A fitted model's guesses for known or invented materials:

| Compound | Symmetry | Functional | Bulk modulus [GPa] |
|---|---|---|---|
| Ge₆Ni₉Sn₆Te₄ | P4₃32 | ML-DFT (r2SCAN) | 94 |